Surrogate-model predictions

## BN (space group F-43m), Na(i)-Sr(B) complex
surrogate HSE results
association energy (energy cost of separating the pair) for EF = Ev + Eg/2: 1.48 eV

## rhombohedral perovskite LaAlO3, V(La)-B(Al) complex
ML-predicted HSE results
association energy (energy cost of separating the pair) for (B(Al)-V(La))³⁻ formed from B(Al)⁰ + V(La)³⁻: 0.19 eV

## 4H-SiC, Pd(C)-Hf(C) complex
ML-estimated HSE results
association energy (energy cost of separating the pair) for (Hf(C)-Pd(C))⁰ formed from Hf(C)⁰ + Pd(C)⁰: 0.86 eV

## monoclinic HfO2, S(O)-Ni(Hf) complex
surrogate HSE results
association energy (energy cost of separating the pair) for EF = Ev + Eg/2: 1.23 eV

## beta-Si3N4, Te(N)-Se(N) complex
ML-HSE results
association energy (energy cost of separating the pair) for (Se(N)-Te(N))²⁻ formed from Se(N)⁻ + Te(N)⁻: 0.08 eV

## beta-Ga2O3 (space group C2/m), V(Ga)-C(O) complex
ML-HSE results
association energy (energy cost of separating the pair) for (C(O)-V(Ga))⁺ formed from C(O)⁴⁺ + V(Ga)³⁻: 6.07 eV

## InGaZnO4 (space group P2/m), W on In's site next to interstitial Ga, an ordered alloy
surrogate HSE results
association energy (energy cost of separating the pair) for (W(In)-Ga(i))⁴⁺ formed from W(In)²⁺ + Ga(i)²⁺: -0.62 eV

## alpha-quartz SiO2, F(i)-Cu(i) complex
ML-predicted HSE results
association energy (energy cost of separating the pair) for (Cu(i)-F(i))²⁻ formed from Cu(i)⁻ + F(i)⁻: -0.33 eV

## ceria (CeO2) (space group Fm-3m), Sc on Ce's site next to interstitial Ni
surrogate HSE results
association energy (energy cost of separating the pair) for (Sc(Ce)-Ni(i))⁻ formed from Sc(Ce)⁻ + Ni(i)⁰: 0.78 eV

## cubic GaAs, Li(i)-Be(i) complex
estimated HSE results
association energy (energy cost of separating the pair) for (Be(i)-Li(i))³⁺ formed from Be(i)²⁺ + Li(i)⁺: -0.57 eV

## theta-Al2O3, V(O)-P(O) complex
ML-estimated HSE results
association energy (energy cost of separating the pair) for (P(O)-V(O))⁵⁺ formed from P(O)³⁺ + V(O)²⁺: -2.15 eV

## molybdenite (MoS2) (space group P63/mmc), Na(i)-N(S) complex
estimated HSE results
association energy (energy cost of separating the pair) for n-type limit, EF = Ec: 0.72 eV

## zircon-type ZrSiO4, Mg(Zr)-Cl(O) complex
estimated HSE results
association energy (energy cost of separating the pair) for (Cl(O)-Mg(Zr))³⁻ formed from Cl(O)⁻ + Mg(Zr)²⁻: 0.06 eV

## zinc-blende GaP (space group F-43m), La on Ga's site next to interstitial O
estimated HSE results
association energy (energy cost of separating the pair) for (La(Ga)-O(i))⁰ formed from La(Ga)⁰ + O(i)⁰: 0.28 eV

## wurtzite ZnO (space group P63mc), V(Zn)-Ga(O) complex
ML-estimated HSE results
association energy (energy cost of separating the pair) for (Ga(O)-V(Zn))⁴⁺ formed from Ga(O)³⁺ + V(Zn)⁺: 5.4 eV

## zinc-blende AlAs (space group F-43m), Na(i)-F(As) complex
estimated HSE results
association energy (energy cost of separating the pair) for (F(As)-Na(i))⁻ formed from F(As)²⁻ + Na(i)⁺: 1.54 eV